Cd2CaO3 (Immm) by ML-r2SCAN → Young's modulus E 155 GPa
Sr2SnC3 (Pmmm) by ML-r2SCAN → Young's modulus E 76 GPa
TiAlCr6Ga2Rh2 (P63mc) by ML-r2SCAN+rVV10 → Young's modulus E 218 GPa
Al3LaBa2 (P63/mmc) by ML-r2SCAN → Young's modulus E 57 GPa
FeMo8As4Os3 (P21/m) by ML-r2SCAN → Young's modulus E 271 GPa
KSi8B21Ru14 (Cmc21) by ML-r2SCAN → Young's modulus E 256 GPa
AlBi2YSr4O12 (P21/c) by ML-r2SCAN → Young's modulus E 187 GPa
Ba3PbNiO6 (R-3c) by ML-r2SCAN+U → Young's modulus E 121 GPa
GaIn3Lu3N7 (Pmc21) by ML-r2SCAN → Young's modulus E 173 GPa
TaCa5N5 (Pbcm) by ML-r2SCAN → Young's modulus E 125 GPa
ScZrAl6As8 (Fm-3m) by ML-r2SCAN → Young's modulus E 103 GPa
Sn2Fe4B (I4/mcm) by ML-r2SCAN → Young's modulus E 132 GPa
GaPt6Ge (Fm-3m) by ML-r2SCAN → Young's modulus E 187 GPa
Pd3TiO8 (P21/c) by ML-r2SCAN → Young's modulus E 217 GPa
AlGa3Sc4 (Pmm2) by ML-r2SCAN → Young's modulus E 124 GPa
Pd5Mg4 (I4/mmm) by ML-r2SCAN → Young's modulus E 105 GPa